ML estimates for possibly hypothetical materials (not calculations).

Compound  Space group  System  Functional  Remark  Defect formation energy E^f for a mid-gap Fermi level [eV]
ordered GaAs<sub>0.875</sub>P<sub>0.125</sub>  F-43m, cubic  C substitutional on P (CP), growth conditions giving the lowest defect formation energy  ML-r2SCAN with HSE06 band edges  further charges may be stable  1.39